Learned estimates of DFT results for possibly hypothetical materials (not first-principles results).

Crystal & Symmetry & Functional & Absorption of a small sphere in water (700 to 1350 nm) [μm²/μm³] \\
\hline
Zr11AlCrCuSb6 & I-4m2 & ML-DFT (r2SCAN) & 5.42 \\